At the ML-r2SCAN with HSE06 band edges level, substitutional zirconium on the lutetium site (Zr_Lu) in LuVO₄ (I4₁/a) (remark: further charges may be stable) shows a transition level ε(+/0) measured from the VBM of 3.26 eV.
At the ML model of a dielectric-dependent hybrid with spin–orbit coupling level, the LaLu₀.₅Al₀.₅O₃/AgSbO₃ heterojunction, (001) orientation, at the in-plane lattice constant of K₀.₅Na₀.₅NbO₃ (remark: this method failed a lab check) shows a valence band offset ΔE_v (positive if lower in AgSbO₃) of -0.42 eV.